amorphous Hf87Te13 oxide by ML-r2SCAN with HSE06's shift (remark: a learned potential made the glass; this method failed a lab check) => estimated optical band gap Eg from the Tauc plot 4.5 eV
amorphous 30.6Nb2O5-30.6Ta2O5-38.7SiO2 (mol%) by ML-r2SCAN with HSE06's shift (remark: a learned potential made the glass; this method failed a lab check) => estimated optical band gap Eg from the Tauc plot 4.4 eV
a-As8Te64Si28 by ML-r2SCAN with HSE06's shift (remark: a learned potential made the glass; this method failed a lab check) => estimated optical band gap Eg from the Tauc plot 1.0 eV
amorphous 49.6Al2O3-37.4ZrO2-13B2O3 (mol%) by ML-r2SCAN with HSE06's shift (remark: a learned potential made the glass; this method failed a lab check) => estimated optical band gap Eg from the Tauc plot 5.5 eV
a-Sb77Te18S5 by ML-r2SCAN with HSE06's shift (remark: a learned potential made the glass; this method failed a lab check) => estimated optical band gap Eg from the Tauc plot 0.3 eV
amorphous B47Y30Si23 oxide by ML-r2SCAN with HSE06's shift (remark: a learned potential made the glass; this method failed a lab check) => estimated optical band gap Eg from the Tauc plot 6.6 eV
amorphous 50.6HfO2-20.5Al2O3-28.9SiO2 (mol%) by ML-r2SCAN with HSE06's shift (remark: a learned potential made the glass; this method failed a lab check) => estimated optical band gap Eg from the Tauc plot 5.9 eV
a-Ta17Te34Ga49 by ML-r2SCAN with HSE06's shift (remark: a learned potential made the glass; this method failed a lab check) => estimated optical band gap Eg from the Tauc plot 1.3 eV
a-Si0.62Mg0.21Hf0.1Zr0.07O1.347N0.296 by ML-r2SCAN with HSE06's shift (remark: a learned potential made the glass; this method failed a lab check) => estimated optical band gap Eg from the Tauc plot 4.8 eV
amorphous Ga35W65 alloy by ML-r2SCAN with HSE06's shift (remark: a learned potential made the glass; this method failed a lab check) => estimated optical band gap Eg from the Tauc plot 2.7 eV
amorphous 46Al2O3-44P2O5-10Nb2O5 (mol%) by ML-r2SCAN with HSE06's shift (remark: a learned potential made the glass; this method failed a lab check) => estimated optical band gap Eg from the Tauc plot 4.7 eV
a-P38Te42Se20 by ML-r2SCAN with HSE06's shift (remark: a learned potential made the glass; this method failed a lab check) => estimated optical band gap Eg from the Tauc plot 0.8 eV